Learned estimates of DFT results for possibly hypothetical materials:

crystal, theory, remark, static dielectric constant ε_0
a-In18Ge31Se51, ML-DFT (r2SCAN), a learned potential made the glass, 23.2
a-Sc72P13S15, ML-DFT (r2SCAN), a learned potential made the glass, 16.5
amorphous K51As49 oxide, ML-DFT (r2SCAN), a learned potential made the glass, 8.3
a-Si0.86B0.14O1.404N0.351, ML-DFT (r2SCAN), a learned potential made the glass, 4.40
amorphous Ta oxynitride with 20% N, ML-DFT (r2SCAN), a learned potential made the glass, 22.3
amorphous Zn73B27 oxide, ML-DFT (r2SCAN), a learned potential made the glass, 10.1
amorphous Si83Al17 oxynitride with 85% N, ML-DFT (r2SCAN), a learned potential made the glass, 8.5
amorphous Cu43Se33Te24, ML-DFT (r2SCAN), a learned potential made the glass, 19.4
a-Ge51Se20S29, ML-DFT (r2SCAN), a learned potential made the glass, 18.7
a-(SiO2)0.713(Y2O3)0.17(BaO)0.117, ML-DFT (r2SCAN), a learned potential made the glass, 8.8
a-Zr18As26Se56, ML-DFT (r2SCAN), a learned potential made the glass, 15.0
amorphous Bi52Zr48 oxide, ML-DFT (r2SCAN), a learned potential made the glass, 25.4
a-Mg0.67Ge0.33O0.825N0.337, ML-DFT (r2SCAN), a learned potential made the glass, 10.7
a-(TiO2)0.864(Al2O3)0.136, ML-DFT (r2SCAN), a learned potential made the glass, 24.3
a-Hf0.96La0.04O0.792N0.792, ML-DFT (r2SCAN), a learned potential made the glass, 25.2
a-Ge22Se78, ML-DFT (r2SCAN), a learned potential made the glass, 7.7